## La2MgAg (P4/mmm)
ML-r2SCAN results
imaginary dielectric function ε_2 (interband only) at 0.75 eV: 39.1

## CaSc2Ga6 (Immm)
ML-r2SCAN results
imaginary dielectric function ε_2 (interband only) at 0.75 eV: 23.3

## Ca2RuIrGe4 (Pm)
ML-r2SCAN results
imaginary dielectric function ε_2 (interband only) at 0.75 eV: 31.7

## Ba2SrMg3Ga4Ag4 (R-3m)
ML-r2SCAN results
imaginary dielectric function ε_2 (interband only) at 0.75 eV: 42.6

## Mg3Ti2Zn2Hg3Pt6 (P21/c)
ML-r2SCAN results
imaginary dielectric function ε_2 (interband only) at 0.75 eV: 52

## Pa5Ni4In (P4/m)
ML-r2SCAN results
imaginary dielectric function ε_2 (interband only) at 0.75 eV: 68

## Pt2SbAu (R3m)
ML-r2SCAN+rVV10 results
imaginary dielectric function ε_2 (interband only) at 0.75 eV: 35.6

## K9Li3Bi2 (C222)
ML-r2SCAN results
imaginary dielectric function ε_2 (interband only) at 0.75 eV: 10.5